Surrogate-model predictions

{"compound": "TeZn", "space_group": "F-43m", "system": "vacancy-Si pair (VZn–SiTe)", "method": "surrogate HSE06 hybrid DFT", "remark": "shallow levels aren't counted", "transition level below conduction band (-3/-4) [eV]": 0.48}
{"compound": "rutile SnO2", "space_group": "P42/mnm", "system": "Si on Sn's site next to interstitial Cu", "method": "ML-estimated HSE06 hybrid DFT", "remark": "shallow levels aren't counted", "transition level below conduction band (+2/+1) [eV]": 1.13}
{"compound": "CuAu-I ordered As2GaIn", "space_group": "P-4m2", "system": "Sc-Na pair (ScGa–NaIn), atomically ordered alloy", "method": "ML-HSE06 hybrid DFT", "remark": "shallow levels aren't counted", "transition level below conduction band (0/-1) [eV]": 0.55}
{"compound": "bixbyite In2O3", "system": "Na-N pair (NaIn–NO)", "method": "ML-predicted HSE06 hybrid DFT", "remark": "shallow levels aren't counted", "transition level below conduction band (+4/+3) [eV]": 1.92}